Estimated by a model fitted to DFT

{"formula": "monoclinic HfO2", "sg": "P21/c", "case": "interstitial Cr and the Al-on-Hf substitution on neighbouring sites", "xc": "ML-estimated HSE06", "remark": "shallow levels aren't counted", "ε(-1/-2) measured down from the conduction band edge [eV]": 0.43}
{"formula": "4H-SiC", "case": "complex of Si substituting for C and Fe at a site normally held by Si at nearest-neighbour separation", "xc": "ML-HSE06", "complex binding energy for total charge +3 [eV]": 2.16}
{"formula": "monoclinic ZrO2", "case": "P_Zr-Y_Zr complex", "xc": "estimated HSE06", "remark": "shallow levels aren't counted", "+1/0 level relative to the VBM [eV]": 0.67}